Surrogate-model predictions

At the surrogate HSE06 level, interstitial Ga next to interstitial N in wurtzite GaN (P63mc) shows a binding energy (Fermi level at mid-gap) of 1.92 eV.
At the estimated HSE06 level, a nearest-neighbor pair of yttrium on the silicon site and carbon on the silicon site in hafnon (HfSiO4) shows a neutral complex dissociation energy of 1.26 eV.
At the ML-predicted HSE06 level, a nearest-neighbor pair of an O atom at an interstitial site and a Be atom occupying a C site in C (Fd-3m) shows a defect-pair binding energy for Be_C(-2) + O_i(0) → Be_C–O_i(-2) of 0.71 eV.
At the estimated HSE level, vanadium at an interstitial site next to a substitutional Mo impurity at the Ca site in cubic calcium fluoride shows a pair binding energy (positive if bound) for (Mo_Ca–vanadium_i)⁺¹ formed from Mo_Ca⁰ + vanadium_i⁺¹ of 1.33 eV.
At the ML-HSE06 level, the nearest-neighbour pair of a vacancy left by a missing O atom and the Sr-on-Si substitution in α-quartz SiO2 shows a binding energy (positive if they attract) (between neutral defects) of 5.84 eV.
According to ML-estimated HSE06, the F_C-F_C complex in 4H-SiC (P63mc) has a binding energy for all-neutral constituents of 2.36 eV.
At the estimated HSE06 level, one K atom in an interstitial position as a nearest neighbour of the K interstitial in zinc-blende AlAs shows a reaction energy gain for K_i(+1) + K_i(+1) + 2 e⁻ → K_i–K_i(0) of -0.15 eV.
At the surrogate HSE06 level, the H interstitial and the Se-on-Si substitution side by side in diamond cubic Si (Fd-3m) shows a binding energy (positive if they attract) (between neutral defects) of 1.68 eV.
At the surrogate HSE06 level, La on Al's site next to Zn on Al's site in wurtzite AlN shows a binding energy associated with La_Al(0) + Zn_Al(-1) → La_Al–Zn_Al(-1) of 0.09 eV.
At the estimated HSE06 level, substitutional Mn on the Zn site in the first coordination shell of a single Na atom replacing Zn in zinc-blende ZnSe shows a fixed-charge binding energy for Mn_Zn(+1) + Na_Zn(-1) → Mn_Zn–Na_Zn(0) of 0.52 eV.
At the estimated HSE06 level, a complex of Si occupying one Sn site and N on the O sublattice at nearest-neighbour separation in alpha-SnO (P4/nmm) shows an energy gain upon N_O(-1) + Si_Sn(0) + 2 h⁺ → N_O–Si_Sn(+1) of 0.49 eV.
At the ML-predicted HSE06 level, a complex of In on the Mg site and a Ti_Mg substitution in rock-salt MgO shows a complex binding energy, In_Mg(+1) + Ti_Mg(+2) → In_Mg–Ti_Mg(+3) of -0.83 eV.
At the ML-predicted HSE06 level, S substituting for O in the first coordination shell of the Cr_i defect in m-HfO2 shows an association energy for S_O(+4) + Cr_i(+4) → S_O–Cr_i(+8) of -2.55 eV.
According to ML-predicted HSE06, the O_As-Cu_i pair in zinc-blende GaAs has a binding energy (positive if they attract) (O_As(+1) + Cu_i(+1) → O_As–Cu_i(+2)) of -0.02 eV.
According to estimated HSE06, the first-neighbour pair formed by Nb occupying one Mo site and Zn at a site normally held by Mo in bulk 2H-MoS2 has a binding energy of the complex formed via Nb_Mo(-1) + Zn_Mo(-2) → Nb_Mo–Zn_Mo(-3) of -0.9 eV.
At the ML-HSE06 level, C on Ga's site next to interstitial Ga in β-Ga2O3 shows an association energy for C_Ga(+1) + Ga_i(+1) → C_Ga–Ga_i(+2) of 2.61 eV.